Provenance: each value below was estimated by a machine-learned model emulating the named method, and none was calculated or measured. Some random noise has been added.

The binding energy (positive if they attract) (between neutral defects) that estimated DFT-HSE06 assigns to a N substitutional neighboring a Hf substitutional (NGe–HfGe) in diamond-cubic Ge (#227) is about 2.8 eV.
Using estimated DFT-HSE06, we find that the pairing energy (neutral pair from neutral constituents, isolated defects minus complex) for the Sr-Bi pair (SrSi–BiSi) in zinc-blende Si0.5Ge0.5 (alloy with ordered site occupancy) is about 1.2 eV.
For reference, the estimated DFT-HSE06 association energy for neutral defects (energy cost of separating the pair) for Re on Si's site next to interstitial Zn in diamond cubic Si (Fd-3m) is 3.06 eV.
In the estimated DFT-HSE06 description of Sc on Ge's site next to vanadium on Ge's site in zinc-blende SiGe (F-43m, an ordered alloy), the Eb for neutral pair from neutral constituents (> 0 is attractive) is about 1.3 eV.
The estimated DFT-HSE06 value of the binding energy for neutral pair from neutral constituents (> 0 is attractive) for a pair made of substitutional Be and substitutional Zn in silicon-I is 1.1 eV.
The predicted association energy for neutral defects (positive means attraction) for the Be-vacancy pair (Be_Ge–V_Si) in zinc-blende SiGe (ordered alloy), using estimated DFT-HSE06, is 1.01 eV.
For the binding energy (positive if they attract) (between neutral defects) for an iron–palladium defect pair (Fe_i–Pd_i) in zincblende Si0.5Ge0.5 (ordered alloy structure), the estimated DFT-HSE06 value is 0.6 eV.
The estimated DFT-HSE06 prediction for the neutral-interstitial binding energy of an extra Al atom between lattice sites held at the vacancy-centred S3V cluster in α-Ge is 3.3 eV.
Within the estimated DFT-HSE06 approximation, the neutral-interstitial binding energy for interstitial Li held at a vacancy with one Sb on neighbouring lattice sites in diamond-cubic germanium (Fd-3m) takes the value 2.0 eV.
For an aluminum-on-germanium substitution paired with a strontium-on-silicon substitution in zinc blende Si$_{0.5}$Ge$_{0.5}$ (F$\bar{4}$3m, No. 216, alloy with ordered site occupancy), the binding energy E$_b$ for neutral pair from neutral constituents (> 0 is attractive) expected from estimated DFT-HSE06 is 0.9 eV.
Next is a dopant-vacancy complex of composition N3BiV in Si (remark: all defects neutral), where estimated DFT-HSE06 puts the total cluster binding energy at about 9.8 eV.
Note that the estimated DFT-HSE06 vacancy-dopant cluster binding energy (amount by which the neutral cluster lies below all its isolated neutral parts) for a vacancy decorated with two Be and one Zn on adjacent substitutional sites in diamond-cubic Ge (Fd-3m) is 2.61 eV.
